{"compound": "Zr₂RuO₆", "space_group": "Pmma", "system": "(001) facet", "method": "ML-r²SCAN", "H adsorption energy (r2SCAN) [eV]": -0.5}
{"compound": "NdRu3B2", "space_group": "P6/mmm", "system": "(10-11) surface", "method": "ML-r²SCAN", "H adsorption energy (r2SCAN) [eV]": -1.0}
{"compound": "Au4In2Bi", "space_group": "C2/c", "system": "(110) surface", "method": "ML-r²SCAN", "N adsorption energy (r2SCAN) [eV]": 1.7}
{"compound": "SnLi2Te2", "space_group": "Pnma", "system": "(210) surface", "method": "an ML model of the study of adsorption in HSE06+D4 (starting from r2SCAN+rVV10's structures)", "ΔE_O* (HSE06+D4) [eV]": 0.9}
{"compound": "NiCoAs₂S₂", "space_group": "P2₁", "system": "(102) facet", "method": "ML-r²SCAN", "H adsorption energy (r2SCAN) [eV]": -0.2}
{"compound": "Zn₂MoWO₈", "space_group": "P6₃/m", "system": "(11-23) facet", "method": "an ML model of the study of adsorption in HSE06+D4 (starting from r2SCAN's structures)", "ΔE_ads(OH) at the HSE06-D4 level [eV]": 2.1}
{"compound": "AlIr5PtInGa4", "space_group": "I-4m2", "system": "(105) surface", "method": "ML-RPBE", "adsorption energy of OH calculated with the RPBE functional [eV]": -0.2}
{"compound": "sulvanite-type copper tantalum telluride", "system": "(100) facet", "method": "an ML model of the study of adsorption in HSE06 (starting from r2SCAN's structures)", "E_ads of OH (HSE06) [eV]": 0.7}
{"compound": "La2NiSi", "space_group": "Pmc21", "system": "(102) surface", "method": "ML-RPBE", "RPBE adsorption energy of H [eV]": -0.8}
{"compound": "zinc blende Sn₀.₅Si₀.₅", "system": "(110) facet", "method": "an ML model of the study of adsorption in HSE06+D4 (starting from r2SCAN+rVV10's structures)", "ΔE_S* (HSE06+D4) [eV]": -1.0}
{"compound": "LaCl₅", "space_group": "P6/mmm", "system": "(10-12) facet", "method": "ML-RPBE", "adsorption energy of CO calculated with the RPBE functional [eV]": -0.1}
{"compound": "ScNi₃Ge₂", "space_group": "C2/m", "system": "(11-3) facet", "method": "an ML model of the study of adsorption in HSE06+D4 (starting from r2SCAN's structures)", "ΔE_ads(CH₃) at the HSE06-D4 level [eV]": 0.2}